## amorphous HfSiO4 with a Nb3Re metal gate
ML-DFT-r2SCAN results
remark: a learned potential made the glass; this method failed a lab check
WF_eff: 4.1 eV

## amorphous SiO2 with an Al3Re metal gate
ML-DFT-r2SCAN results
remark: a learned potential made the glass; this method failed a lab check
WF_eff: 3.9 eV

## amorphous HfO2 with an InTa metal gate
ML-DFT-r2SCAN results
remark: a learned potential made the glass; this method failed a lab check
WF_eff: 4.0 eV

## crystalline Ta3NbN4 on amorphous Al2O3
ML-DFT-r2SCAN results
remark: a learned potential made the glass; this method failed a lab check
WF_eff: 5.0 eV

## amorphous HfSiO4 with an Au3Ni metal gate
ML-DFT-r2SCAN results
remark: a learned potential made the glass; this method failed a lab check
WF_eff: 5.0 eV

## amorphous ZrO2 with a crystalline VN metal gate, interfacial oxygen 2 nm⁻²
ML-DFT-r2SCAN results
remark: a learned potential made the glass; this method failed a lab check
WF_eff: 4.4 eV

## amorphous Al2O3 with a LaRu metal gate, interfacial oxygen 2 nm⁻²
ML-DFT-r2SCAN results
remark: a learned potential made the glass; this method failed a lab check
WF_eff: 3.2 eV

## amorphous Al2O3 with a crystalline PdRu metal gate
ML-DFT-r2SCAN results
remark: a learned potential made the glass; this method failed a lab check
WF_eff: 5.0 eV

## Ca3Ni on amorphous HfO2
ML-DFT-r2SCAN results
remark: a learned potential made the glass; this method failed a lab check
WF_eff: 3.3 eV

## amorphous ZrO2 with a crystalline AgTi metal gate
ML-DFT-r2SCAN results
remark: a learned potential made the glass; this method failed a lab check
WF_eff: 3.7 eV

## amorphous Al2O3 with a Rh3Si metal gate
ML-DFT-r2SCAN results
remark: a learned potential made the glass; this method failed a lab check
WF_eff: 4.7 eV

## largely disordered Os3Ca on amorphous HfSiO4
ML-DFT-r2SCAN results
remark: a learned potential made the glass; this method failed a lab check
WF_eff: 3.9 eV

## amorphous Al2O3 with a crystalline W3RuC4 metal gate
ML-DFT-r2SCAN results
remark: a learned potential made the glass; this method failed a lab check
WF_eff: 4.3 eV

## amorphous HfO2 with a crystalline CoLu metal gate
ML-DFT-r2SCAN results
remark: a learned potential made the glass; this method failed a lab check
WF_eff: 3.5 eV

## amorphous HfSiO4 with an Al3W metal gate
ML-DFT-r2SCAN results
remark: a learned potential made the glass; this method failed a lab check
WF_eff: 4.0 eV

## ReRh on amorphous Al2O3
ML-DFT-r2SCAN results
remark: a learned potential made the glass; this method failed a lab check
WF_eff: 4.6 eV

## amorphous HfO2 with a Co3Nb metal gate
ML-DFT-r2SCAN results
remark: a learned potential made the glass; this method failed a lab check
WF_eff: 4.1 eV

## amorphous SiO2 with a largely disordered Pt3Zr metal gate
ML-DFT-r2SCAN results
remark: a learned potential made the glass; this method failed a lab check
WF_eff: 4.3 eV

## amorphous Al2O3 with a crystalline PdC metal gate
ML-DFT-r2SCAN results
remark: a learned potential made the glass; this method failed a lab check
WF_eff: 4.5 eV

## amorphous HfO2 with a crystalline Ca3ZrN4 metal gate, interfacial oxygen 7 nm⁻²
ML-DFT-r2SCAN results
remark: a learned potential made the glass; this method failed a lab check
WF_eff: 4.0 eV

## amorphous Al2O3 with a crystalline Cr3Tc metal gate
ML-DFT-r2SCAN results
remark: a learned potential made the glass; this method failed a lab check
WF_eff: 4.3 eV

## amorphous SiO2 with a largely disordered Ca3Sc metal gate
ML-DFT-r2SCAN results
remark: a learned potential made the glass; this method failed a lab check
WF_eff: 3.0 eV

## MgY on amorphous SiO2
ML-DFT-r2SCAN results
remark: a learned potential made the glass; this method failed a lab check
WF_eff: 3.3 eV

## amorphous SiO2 with a Cu3Nb metal gate
ML-DFT-r2SCAN results
remark: a learned potential made the glass; this method failed a lab check
WF_eff: 4.0 eV